Estimated by a model fitted to DFT

- monoclinic HfO<sub>2</sub>, migration of the Te<sub>O</sub>–V<sub>O</sub> pair, q=+2: ML-predicted HSE06 migration barrier 3.09 eV